Values estimated by a neural network for known or invented materials (not first-principles results):

| Crystal | Space group | System | Theory | Remark | Result |
|---|---|---|---|---|---|
| Cu<sub>7</sub>Sn<sub>2</sub> | P-31m, No. 162 | - | ML-r2SCAN meta-GGA | - | N(E<sub>F</sub>) 0.24 per eV per atom |
| Ag<sub>2</sub>MnRh<sub>3</sub>S<sub>8</sub> | Pmna, No. 53 | - | ML-r2SCAN meta-GGA | - | single-crystal elastic constant C66 31 GPa |
| Dy<sub>6</sub>Co<sub>2</sub>Al | Immm, No. 71 | - | ML-r2SCAN meta-GGA | - | plasmonic quality factor −ε<sub>1</sub>/ε<sub>2</sub> at 633 nm 0.1 |
| TiN(100)/Sc<sub>2</sub>O<sub>2</sub>S(0001) | - | - | ML-r2SCAN+rVV10 | - | dipole-induced potential shift at the interface -0.3 eV |
| MgPd<sub>5</sub>In<sub>2</sub> | Immm, No. 71 | - | ML-r2SCAN meta-GGA | - | resistivity–mean free path product (ρλ) 15 ×10⁻¹⁶ Ω m² |
| AuZn(110)/Be(0001) | - | - | ML-r2SCAN+rVV10 | - | V<sub>CPD</sub> -0.5 eV |
| HfY2Cu6 | P6/mmm | - | ML-r2SCAN meta-GGA | - | transverse acoustic velocity 1.8 km/s |
| tetragonal NdNi2Ge2 (neodymium nickel germanide) | I4/mmm | (101) face | ML-r2SCAN meta-GGA | - | half the trace of the surface stress tensor (tensile positive) 1.0 N/m |
| NaAg<sub>4</sub>Cl<sub>6</sub> | Amm2, No. 38 | - | ML-r2SCAN+rVV10 | - | absorptive part of the interband relative permittivity at 1 eV 2.6 |
| Mo3C | R-3m | - | ML-r2SCAN meta-GGA | - | wavelength of the reflectance dip 487 nm |
| P<sub>17</sub>H<sub>19</sub>GeO<sub>2</sub> | P-1, No. 2 | - | ML-r2SCAN+rVV10 | - | density-of-states mass m<sub>d</sub>* for holes 5 m₀ |
| La2Y5Al3In2Rh4 | P-4m2 | - | ML-r2SCAN meta-GGA | - | R(450 nm) 49 % |
| magnesium germanium nitride | Cm, No. 8 | - | ML-r2SCAN meta-GGA | - | energy separation between the two lowest conduction bands 2.4 eV |
| K<sub>2</sub>Ba<sub>4</sub>Tl<sub>2</sub>Bi<sub>2</sub>S<sub>11</sub> | P-6m2, No. 187 | - | ML-r2SCAN+SOC | - | spin-orbit-induced spin splitting in the conduction band 0 meV |
| Ca<sub>2</sub>Pt<sub>3</sub>O<sub>8</sub> | C2/m, No. 12 | - | ML-r2SCAN shifted to the HSE06 gap | - | photon energy at which the direct absorption coefficient reaches 10 μm⁻¹ 3.8 eV |
| Pd<sub>5</sub>ZnAs | P4/mmm, No. 123 | - | ML-r2SCAN meta-GGA | - | largest phonon DOS gap 4 1/cm |
| ordered W<sub>0.25</sub>Mo<sub>0.75</sub>N | Cmc2<sub>1</sub>, No. 36 | - | ML-r2SCAN meta-GGA | - | single-crystal elastic constant C66 205 GPa |
| amorphous Al51Nb49 oxide | - | - | ML-r2SCAN with HSE06's shift | a learned potential made the glass; this method failed a lab check | refractive index n at λ = 633 nm 1.97 |
| ZrTe<sub>3</sub>(001)/Ni<sub>3</sub>P(110) | - | - | ML-r2SCAN+rVV10 | - | V<sub>CPD</sub> 0.1 eV |
| KSrCaZn3F11 | Cm | - | ML-r2SCAN meta-GGA | - | single-crystal elastic constant C66 29 GPa |
| Si<sub>0.55</sub>Mg<sub>0.33</sub>Al<sub>0.12</sub>O<sub>1.61</sub> glass | - | - | ML-r2SCAN+rVV10 | a learned potential made the glass | ⟨CN_cation⟩ 4.3 |
| platinum disulfide | R-3m, No. 166 | iodine on the sulfur site (IS), under the most favorable growth conditions for the defect | ML-r2SCAN+rVV10 with HSE06 band edges | further charges may be stable | charge-state +1 formation energy (E<sub>F</sub> at the VB maximum) 1.0 eV |
| YV<sub>2</sub>Si<sub>2</sub> | I4/mmm, No. 139 | neutral missing vanadium atom (Va<sub>V</sub>), V-rich limit | ML-r2SCAN meta-GGA | - | total magnetic moment change ΔM 1.3 Bohr magnetons |
| Mn<sub>2</sub>NiWO<sub>6</sub> | I-42m, No. 121 | - | ML-r2SCAN+U | - | separation of the two highest valence bands in the VBM spin channel 0.01 eV |
| ordered Ba<sub>0.4</sub>Ca<sub>0.6</sub>GeAs<sub>2</sub> | C2/c, No. 15 | - | ML-r2SCAN+rVV10 | - | volume per atom 26 A^3/atom |
| Ca<sub>2</sub>Al<sub>3</sub>TlCd<sub>4</sub>Cu<sub>4</sub>O<sub>16</sub> | C2/m, No. 12 | - | ML-r2SCAN+U | - | maximum sphere-projected spin moment 0.7 Bohr magnetons |
| Fr<sub>3</sub>PtO<sub>4</sub> | I4/mmm, No. 139 | - | ML-r2SCAN meta-GGA | - | B/G 2.4 |
| Ti<sub>3</sub>Al(0001)/AlGaN<sub>2</sub>(100) [wurtzite (11-20)] contact | - | - | ML-r2SCAN+rVV10 with HSE06 band edges | this method failed a lab check | Schottky barrier Φ<sub>p</sub> 2.9 eV |
| Mn<sub>2</sub>RhAl<sub>4</sub> | P2/m, No. 10 | - | ML-r2SCAN meta-GGA | probably metallic, and in good metals electrons carry most of the heat | minimum lattice contribution to the thermal conductivity 1.3 W/(m K) |
| ScZnSn2 | Pnma | - | ML-r2SCAN+rVV10 | - | hyperbolic bandwidth 0.00 eV |
| EuBeH<sub>4</sub> | Cmc2<sub>1</sub>, No. 36 | - | ML-r2SCAN meta-GGA | - | vibrational free energy at 200 K 139 meV atom⁻¹ |
| SnO(SeO<sub>4</sub>) | C2/c, No. 15 | - | ML-r2SCAN+SOC | - | SOC-corrected r2SCAN band gap 2.6 eV |